# Estimates from a network trained on simulations for possibly hypothetical materials (not first-principles results)

ML-r2SCAN run on As1 Si1 Te3 (space group R-3, no. 148), neutral Te vacancy, Te-rich chemical potentials finished: energy of formation = 1.4 eV
ML-r2SCAN+U run on Fr5Co3Te12 (space group F-43m) finished: ωp = 0.9 eV
ML-r2SCAN+rVV10 run on Co1 La4 Mg2 Te11 (space group R3m, no. 160) finished: predicted VBM–CBM gap = 0.0 eV
ML-r2SCAN run on Al1 Mn2 Nb1 Ni9 Ti1 W1 (space group Pmm2, no. 25) finished: modulus of rigidity = 80 GPa
ML-r2SCAN run on Mo1 Si2 Ti1 Zr2 (space group P-4m2, no. 115), (116) surface finished: E_vac − EF = 3.9 eV
ML-r2SCAN run on Cu2 K4 N4 O9 S3 (space group C2/c, no. 15) finished: effective hole mass = 13 m₀
ML-r2SCAN run on C1 N3 Ta4 (space group P-6m2, no. 187) finished: formation enthalpy = -1.1 eV/atom
ML-r2SCAN run on H1 Mo2 O8 Tm1 (space group P4/nnc, no. 126) finished: formation enthalpy = -2.4 eV/atom
ML-r2SCAN run on Cu1 Ga1 Ge2 N4 (space group Pc, no. 7), (010) surface finished: valence band maximum below the vacuum level = 4.9 eV
ML-r2SCAN run on P4H11C4N9O5 (space group P4/nmm, no. 129), (001) surface finished: valence band maximum below the vacuum level = 6.1 eV
ML-r2SCAN+rVV10 run on Br2 O1 Ta1 (space group C2/m, no. 12) finished: electron band mass = 0.8 m₀
ML-r2SCAN with hybrid band edges run on interface between a-Hf0.6La0.4O1.8 and GaAs (remark: a learned potential made the glass; this method failed a lab check) finished: electron barrier height = 2.1 eV